Estimates for ideal, clean interfaces

## Fd-3m LiGa(111) on P6/mmm SrAg5(0001)
ML-r2SCAN+rVV10 results
work of separation: 1.37 J/m²

## cubic RbI(100) grown on cubic MgS(100)
ML-r2SCAN+rVV10 results
work of separation: 0.28 J/m²

## trigonal Ti2O(0001) grown on monoclinic Hf2Te(001)
ML-r2SCAN+rVV10 results
work of separation: 2.53 J/m²

## hexagonal Mo2GaC(0001) grown on cubic ScPt(111)
ML-r2SCAN+rVV10 results
work of separation: 3.83 J/m²

## NaCl-type InTe(111) grown on rhombohedral NaYS2(0001)
ML-r2SCAN+rVV10 results
remark: this method failed a lab check: work of separation
work of separation: 0.37 J/m²

## hexagonal HfB2(11-20) grown on orthorhombic PtSi(011)
ML-r2SCAN+rVV10 results
work of separation: 3.88 J/m²

## orthorhombic ZrPtGe(001) grown on hexagonal YCu5(0001)
ML-r2SCAN+rVV10 results
work of separation: 3.33 J/m²

## Pm-3m MgAu(100) on Pm-3m CoGa(110)
ML-r2SCAN+rVV10 results
work of separation: 2.49 J/m²

## 1T-PtTe2(0001) grown on cubic Co2MnSi(111)
ML-r2SCAN+rVV10 results
work of separation: 2.59 J/m²

## B-terminated AlB2(0001) (aluminium diboride structure) with an In(101) overlayer
ML-r2SCAN+rVV10 results
remark: this method has passed no lab check, and failed one on pairs that react
work of separation: 1.38 J/m²

## Pmmn Ag3Sn(001) on Fm-3m La(100)
ML-r2SCAN+rVV10 results
work of separation: 2.19 J/m²

## cubic MgPd(110) grown on monoclinic Pt6Si5(001)
ML-r2SCAN+rVV10 results
work of separation: 2.87 J/m²